Estimated by a model fitted to DFT

- Hf(0001)/TiC(110) (rock salt structure): ML-r2SCAN+rVV10 (remark: this method has passed no lab check, and failed one on pairs that react) work of separation 4.94 J m⁻²
- ZrN(100) [Fm-3m] deposited on Ba2Nb5O9(001) [P4/mmm]: ML-r2SCAN+rVV10 work of separation 1.54 J m⁻²
- W5Si3(110) [I4/mcm] deposited on ZrSe2(0001) [P-3m1]: ML-r2SCAN+rVV10 (remark: this method failed a lab check: work of separation) work of separation 1.08 J m⁻²
- Ni(111) [Fm-3m] deposited on TaC(100) [Fm-3m]: ML-r2SCAN+rVV10 work of separation 3.19 J m⁻²
- P42/mnm TiO2(100) on C2/m Ga4GeO8(001): ML-r2SCAN+rVV10 work of separation 1.54 J m⁻²
- P4/mmm TiAl(110) on P6/mmm YSi2(11-20): ML-r2SCAN+rVV10 work of separation 2.35 J m⁻²
- Ag2F(10-10) [P-3m1] deposited on GeSe(100) [Pnma]: ML-r2SCAN+rVV10 (remark: this method failed a lab check: work of separation) work of separation 0.79 J m⁻²
- LaRh2(111) [Fd-3m] deposited on Co(0001) [P6_3/mmc]: ML-r2SCAN+rVV10 work of separation 2.83 J m⁻²
- VIr3(111) [Pm-3m] deposited on Pb(111) [Fm-3m]: ML-r2SCAN+rVV10 work of separation 2.56 J m⁻²
- Pb(111) [Fm-3m] deposited on KLaO2(0001) [R-3m]: ML-r2SCAN+rVV10 (remark: this method failed a lab check: work of separation) work of separation 0.32 J m⁻²
- AgMg(110)/BaF2(110) (fluorite structure): ML-r2SCAN+rVV10 (remark: this method failed a lab check: a work of adhesion's change between two substrates) work of separation 0.7 J m⁻²
- Cd(0001) on AlN(11−20) (wurtzite structure): ML-r2SCAN+rVV10 (remark: this method failed its lab check) work of separation 0.85 J m⁻²
- GeSb2Te4(0001) [R-3m] deposited on ZnSiN2(010) [Pna2_1]: ML-r2SCAN+rVV10 work of separation 0.45 J m⁻²
- CaMg2Bi2(0001) [P-3m1] deposited on NaInSe2(10-14) [R-3m]: ML-r2SCAN+rVV10 work of separation 0.67 J m⁻²
- Hf(0001)/Pd-terminated PdCoO2(0001) (delafossite structure): ML-r2SCAN+rVV10 (remark: this method has passed no lab check, and failed one on pairs that react) work of separation 6.06 J m⁻²
- NiGe(001) [Pnma] deposited on Mg(10-10) [P6_3/mmc]: ML-r2SCAN+rVV10 work of separation 1.91 J m⁻²
- NiGe(001) [Pnma] deposited on Fe2B(001) [I4/mcm]: ML-r2SCAN+rVV10 work of separation 3.6 J m⁻²
- HfB2(10-11) [P6/mmm] deposited on CuGaTe2(110) [I-42d]: ML-r2SCAN+rVV10 (remark: this method failed a lab check: work of separation) work of separation 1.53 J m⁻²
- Ta2Ni(110) [I4/mcm] deposited on LaSe(100) [Fm-3m]: ML-r2SCAN+rVV10 work of separation 2.63 J m⁻²
- Ni(111) on TiSi(210) (FeB structure): ML-r2SCAN+rVV10 (remark: this method has passed no lab check, and failed one on pairs that react) work of separation 4.01 J m⁻²
- ZnSe(110) [F-43m] deposited on CsCl(100) [Pm-3m]: ML-r2SCAN+rVV10 work of separation 0.51 J m⁻²
- LaSn3(111) [Pm-3m] deposited on Pb(111) [Fm-3m]: ML-r2SCAN+rVV10 work of separation 1.08 J m⁻²
- NbC(100) [Fm-3m] deposited on GeSe(100) [Pnma]: ML-r2SCAN+rVV10 (remark: this method failed a lab check: work of separation) work of separation 0.71 J m⁻²
- Pnnm Pd2B(101) on I-4 Ti3Ge(101): ML-r2SCAN+rVV10 work of separation 3.63 J m⁻²